Approximate values from a learned model for real and hypothetical materials (not first-principles results)

ordered Ba0.25Sr0.75Sc (space group #12); ML-DFT (r2SCAN); ω_p 1.53 eV
cubic Cu3TaS4 (110)/tetragonal BiOBr (001) junction; ML-r2SCAN+rVV10 with HSE06 band edges; valence-band edge of Cu3TaS4 above that of BiOBr 2.56 eV
Mg2MnN4W (space group #194), (10-11)-oriented surface; an ML model of the study of adsorption in HSE06+D4 (starting from r2SCAN's structures); HSE06-D4 adsorption energy of CO -1.83 eV
TaBi3H24C30O13 (space group P1); ML-r2SCAN+rVV10; compression modulus 16.7 GPa